Approximate values: calculated results with some random noise added.

Estimated work of separation for InF3 (0001) on top of NiTiO3 (0001) (approximate r²SCAN+rVV10): about 1.32 J/m².
The value we adopt for the approximate r²SCAN+rVV10 work of separation of Pmn21 Cu2HgSiSe4(010) on Fm-3m Mg2Ge(111) is 0.33 J/m².
Within approximate r²SCAN+rVV10, the work of separation for BaMoO4 (001) on top of Cu2WS4 (001) comes to 0.28 J/m².
Here the work of separation for Ru (0001) in contact with zircon-structured HfSiO4 (100) (remark: this method failed a lab check: a work of adhesion's change between two substrates) is given by approximate r²SCAN+rVV10 as about 1.3 J/m².
If you need the work of separation for Cu3Au (111) in contact with wurtzite-structured BeO (11−20) (remark: this method failed a lab check: a work of adhesion's change between two substrates), approximate r²SCAN+rVV10 gives 0.51 J/m².
In approximate r²SCAN+rVV10, the work of separation associated with ZnAl2O4 (111) on top of ScAlN2 (100) [wurtzite (11-20)] is 2.8 J/m².
This section concerns Zr (0001) on top of fcc Co (111), whose work of separation in approximate r²SCAN+rVV10 is about 5.12 J/m².
For Gd2Ti2O7 (100) on top of hexagonal CdSe (11-20), we find the approximate r²SCAN+rVV10 work of separation to be about 0.64 J/m².
For reference, the approximate r²SCAN+rVV10 work of separation for Immm Sr2PdO3(001) on I41/amd Mg2NF(101) is about 0.89 J/m².
The entry for As2S3 (010) on top of BaO (100) records the approximate r²SCAN+rVV10 work of separation as 0.02 J/m².
With exchange and correlation described by approximate r²SCAN+rVV10, the work of separation for P-6m2 NbN(10-10) on R-3m KPrS2(10-14) (remark: this method failed a lab check: work of separation) is about 0.71 J/m².
At the approximate r²SCAN+rVV10 level, the work of separation for CuAl (001) on top of SrHCl (001) (remark: this method failed a lab check: work of separation) is about 0.6 J/m².
For Pb (001) in contact with Ta-terminated ε-Fe2N-structured Ta2N (10−11), the work of separation at the approximate r²SCAN+rVV10 level of theory is 2.49 J/m².
For cubic La2O3 (110) on top of Si (110), the work of separation expected from approximate r²SCAN+rVV10 is 1.6 J/m².
The table lists the approximate r²SCAN+rVV10 work of separation for Fe (110) in contact with Ti-terminated tetragonal perovskite-structured PbTiO3 (100) (remark: this method failed a lab check: a work of adhesion's change between two substrates) as 1.78 J/m².
